Crystal & Theory & Remark & Formation energy [eV/atom] \\
\hline
Ga–Ge–Se glass (8 at.% Ga, 17 at.% Ge and 75 at.% Se) & ML-r²SCAN+rVV10 & a learned potential made the glass & -0.2 \\
Hf0.43Mg0.34Zr0.23Ox glass & ML-r²SCAN+rVV10 & a learned potential made the glass & -3.5 \\
glassy Co–Y–P (72 at.% Co, 18 at.% Y and 10 at.% P) & ML-r²SCAN & a learned potential made the glass & -0.2 \\
Si0.56Ti0.19B0.13Al0.12Ox glass & ML-r²SCAN+rVV10 & a learned potential made the glass & -3.0 \\